Crystal	Space group	System	Method	Remark	Result
CuAu₃(100) on a cubic ZnS(110) substrate	-	-	ML-r2SCAN+rVV10 with HSE06 band edges	this method failed a lab check	electron barrier 1.6 eV
AuGa₂/6H-SiC(0001) contact	-	-	ML-r²SCAN	-	interface energy 1.6 J/m²
Cd(0001) deposited on AlF₃(112̄0) (rhombohedral trifluoride structure)	-	-	ML-r2SCAN+rVV10	this method failed a lab check	work of separation 0.2 J/m²
AlCoZnO₄	P4₁22, no. 91	-	ML-r2SCAN+U	-	hole mass 5 m_e
TiSi2N4	I-42d	neutral N vacancy, N-rich	ML-r²SCAN	-	formation energy 4.1 eV
glassy Ta₀.₇₁Ti₀.₂₃Nb₀.₀₆O₂.₃₈	-	-	ML-r2SCAN+rVV10	a learned potential made the glass	Young's modulus 95 GPa
InAs₃O₉	Cc, no. 9	-	ML-r2SCAN, quasi-harmonic to first order	-	mean linear thermal expansion at 300 K by r2SCAN 6 10⁻⁶/K
LaScO3/PbHf0.25Ti0.75O3 on PbZrO3(001)	-	-	an ML model of a dielectric-dependent hybrid+SOC	this method failed a lab check	electron barrier from the first layer into the second -2.7 eV
NbPtLaO₆	Pc, no. 7	(011) surface, from the bulk band edges	ML-r²SCAN	-	ionization energy 5.4 eV
Tl(0001) deposited on B-terminated ScB₂(0001) (aluminium diboride structure)	-	-	ML-r2SCAN+rVV10	this method failed a lab check	work of separation 2.0 J/m²
P6/mmm SrAg5(10-10) on Cmcm InPO4(112), fit 2	-	-	ML-r2SCAN+rVV10	this method failed a lab check	work of separation 1.9 J/m²
bcc vanadium	-	dilute Ca impurity	ML-r²SCAN	-	heat of solution from its element 3.4 eV